# Predictions of a model fitted to DFT for materials that may not exist (not calculations)

We ran ML-r2SCAN with HSE06's shift on amorphous Ga45Ge30Al25 oxide (remark: a learned potential made the glass; this method failed a lab check) and found that its estimated Tauc gap is 3.9 eV.